Machine-learning estimates, not calculations

| Compound | Theory | Remark | Work of separation (WoS) [J m⁻²] |
|---|---|---|---|
| I-42m V3S(110) on P63mc PbI2(0001) [4H polytype] | ML-predicted r2SCAN+rVV10 | this method failed a lab check: work of separation | 0.72 |